Estimates from a network trained on simulations for possibly hypothetical materials.

orthorhombic Mn2NbN3 (space group No. 36) by ML-r2SCAN meta-GGA => low-frequency dielectric constant 15
tetragonal BaSr4Te5 (space group No. 139) by ML-r2SCAN and r2SCAN+rVV10 => low-frequency dielectric constant 11
Li2FeScSi4O12 (space group C2) by ML-r2SCAN+U, with HSE06's ε∞ => low-frequency dielectric constant 10
monoclinic BaSb2Al4O12 (space group No. 15) by ML-r2SCAN meta-GGA => low-frequency dielectric constant 10
monoclinic Mg3CoRhO6 (space group No. 15) by ML-r2SCAN+U and HSE06 => low-frequency dielectric constant 12
orthorhombic Ca2HfO4 (space group No. 61) by ML-r2SCAN meta-GGA => low-frequency dielectric constant 18
rhombohedral tungsten(II) chloride (space group No. 160) by ML-r2SCAN and r2SCAN+rVV10 => low-frequency dielectric constant 5.6
monoclinic KYGeS4 (space group No. 4) by ML-r2SCAN and r2SCAN+rVV10 => low-frequency dielectric constant 9
monoclinic Ga(SO3)F (space group No. 11) by ML-HSE06 hybrid DFT => low-frequency dielectric constant 7
monoclinic MgZn2P2 (space group No. 14) by ML-r2SCAN and r2SCAN+rVV10 => low-frequency dielectric constant 22
Rb3LuSb2O6 (space group P-3m1) by ML-r2SCAN0 => low-frequency dielectric constant 8
rhombohedral Be3ZnCd16Te15O5 (space group No. 160) by ML-r2SCAN+rVV10 and PBEsol+U => low-frequency dielectric constant 12